These calculated values have been blurred a little, so none is exact

Crystal; Space group; Case; Functional; Remark; Result
4H-SiC; -; first-neighbour pair formed by Sc occupying one Si site and a single C interstitial; approximate HSE06; -; binding energy (positive if they attract) (between neutral defects) 1.89 eV
Sc2O3; -; +1 state of interstitial Li atoms, bixbyite; approximate HSE06; -; migration barrier (in all three dimensions) 0.17 eV
ZnO; P63mc; vacancy-assisted N on O sites (with V_O) in the +1 charge state, wurtzite; approximate HSE06; -; migration energy (within the (0 0 1) plane) 1.52 eV
Al2O3; -; Cr interstitial in the +3 charge state, θ-phase, unpaired electrons: 3; approximate r2SCAN; "r2SCAN's barrier changed by +0.47 eV from the smaller supercell to the larger, so it may not be converged in the cell's size; In r2SCAN a form with the displaced host atom further from the guest, or the host further rearranged, lies up to 0.2 eV below the lowest compact form"; migration barrier (along [0 1 0]) 1.32 eV
monoclinic HfO2; -; complex of F substituting for O and the H interstitial at nearest-neighbour separation; approximate HSE06; -; transition level above valence band (+2/0) 4.4 eV
Si; -; Hf(i) with charge +1, diamond-cubic, unpaired electrons: 3; approximate r2SCAN; "If the spin changes on the way, to 1 unpaired electrons, the barrier in r2SCAN could be as low as 2.18 eV; If the spin changes on the way, to 1 unpaired electrons, the barrier in HSE06 could be as low as 2.21 eV"; kinetic barrier to long-range diffusion (in all three dimensions) 2.54 eV
AlN; P63mc; vacancy-assisted O on N sites (with V_N) with charge +2, wurtzite; approximate HSE06; The guest and the vacancy have formal charges of one sign, so they may repel, and be kept together only by the definition; kinetic barrier to long-range diffusion (within the (0 0 1) plane) 4.67 eV
hexagonal La2O3; -; C in place of one La atom; approximate HSE06; "a lower state of C_La(+2) may be missing; C_La can rearrange into a lower defect"; depth of the +2/+1 level below the CBM 4.91 eV
c-In2O3; -; complex of substitutional titanium on the indium sublattice and zinc at an indium site; approximate HSE06; -; binding energy (positive if they attract) (Ti_In(+1) + Zn_In(-1) → Ti_In–Zn_In(0)) 0.69 eV
rutile GeO2; P42/mnm; As in place of one Ge atom; approximate HSE06; -; transition level below conduction band (+1/-1) 0.1 eV
bixbyite Y2O3; -; nearest-neighbour pair of Ca substituting for Y and Hf on the Y sublattice; approximate HSE06; -; fixed-charge binding energy (q = 0) 0.65 eV
C; Fd-3m; migration of interstitial Na, diamond-cubic, charge +1; approximate r2SCAN; -; activation energy for migration (in all three dimensions) 1.79 eV
2H-MoS2; P63/mmc; N substituting for S in the first coordination shell of substitutional Ta on the Mo site; approximate HSE06; -; binding energy of the -1 complex -0.04 eV
m-ZrO2; -; nearest-neighbor pair of scandium substituting for zirconium and niobium in place of one zirconium atom; approximate HSE06; -; -1/-2 transition level relative to the CBM (downward) 0.38 eV
hexagonal GaN; -; first-neighbour pair formed by Cd at a site normally held by Ga and Fe substituting for Ga; approximate HSE06; -; binding energy with the Fermi level at the conduction band's bottom -0.53 eV
β-Si3N4; -; Mg_Si substitutional defect next to C on the Si sublattice; approximate HSE06; -; -1/-2 charge-state transition energy above the VBM 2.31 eV
CaF2; Fm-3m; H_i-H_i complex; approximate HSE06; -; stabilization energy of the pair in H_i(+1) + H_i(+1) → H_i–H_i(+2) 0.13 eV
Ga2O3; C2/m; interstitial Ge carrying total charge +2, β-phase; approximate r2SCAN; -; migration barrier (along [0 1 0]) 0.82 eV
zircon-type ZrSiO4; -; vacancy left by a missing Zr atom and substitutional P on the Si site side by side; approximate HSE06; "the host may rearrange around P_Si–v_Zr(+1); P_Si–v_Zr can rearrange into a lower defect"; transition level for +1/-1 relative to the VBM 1.62 eV
InGaZnO4; P2/m; first-neighbour pair formed by the W-on-In substitution and a vacancy on the Zn sublattice, an ordered alloy; approximate HSE06; -; ε(+1/0) − E_V 3.19 eV
rutile SnO2; -; Al_Sn-F_O complex; approximate HSE06; -; binding energy, neutral complex from neutral partners 2.63 eV
bulk 2H-WS2; -; N_i carrying total charge 0, unpaired electrons: 1; approximate r2SCAN; -; long-range migration barrier (within the (0 0 1) plane) 2.3 eV
zinc-blende BAs; -; interstitially diffusing Cr in charge state 0; approximate r2SCAN; "At the highest saddle the closed shell isn't the lowest electronic state; If the spin changes on the way, to 4 unpaired electrons, the barrier in r2SCAN could be as low as 1.86 eV; If the spin changes on the way, to 4 unpaired electrons, the barrier in HSE06 could be as low as 1.51 eV; If the spin changes on the way, to 2 unpaired electrons, the barrier in r2SCAN in the smaller cell could be as low as 2.58 eV"; activation energy for migration (in all three dimensions) 3.26 eV
HfZrO4; Pc; single H interstitial in the first coordination shell of Ta at a site normally held by Hf, an ordered alloy; approximate HSE06; -; complex binding energy for total charge 0 0.39 eV